Properties predicted by machine learning for materials that may not exist

ML-r²SCAN+rVV10 run on CoAl(110) on NiGe(210) (MnP structure) (remark: this method failed a lab check) finished: work of separation = 2.77 J/m²
ML-r²SCAN+rVV10 run on La(111)/TiN(001) (remark: this method failed a lab check) finished: work of separation = 1.93 J/m²
ML-r²SCAN+rVV10 run on Co(0001) on Pt2Si(101) (ThH2 structure) (remark: this method failed a lab check) finished: work of separation = 3.20 J/m²
ML-r²SCAN+rVV10 run on CuZn(110)/ZnWO₄(010) (remark: this method failed a lab check) finished: work of separation = 0.68 J/m²
ML-r²SCAN+rVV10 run on Pb(111)/MgF₂(101) (remark: this method failed a lab check) finished: work of separation = 0.29 J/m²
ML-r²SCAN+rVV10 run on NiAl(110)/Pd₂Si(10−11) (remark: this method failed a lab check) finished: work of separation = 2.71 J/m²
ML-r²SCAN+rVV10 run on In(101)/VN(110) (remark: this method failed a lab check) finished: work of separation = 1.87 J/m²
ML-r²SCAN+rVV10 run on Ir(001)/NbB(111) (remark: this method failed a lab check) finished: work of separation = 5.62 J/m²
ML-r²SCAN+rVV10 run on Ga(010)/LiGaO₂(100) (remark: this method failed a lab check) finished: work of separation = 1.57 J/m²
ML-r²SCAN+rVV10 run on La(001)/NiGe(011) (remark: this method failed a lab check) finished: work of separation = 2.88 J/m²
ML-r²SCAN+rVV10 run on CuPd(110)/Ta₂O₅(100) (remark: this method failed a lab check) finished: work of separation = 1.06 J/m²
ML-r²SCAN+rVV10 run on In(101)/Ru-terminated RuSi(111) (remark: this method failed a lab check) finished: work of separation = 2.08 J/m²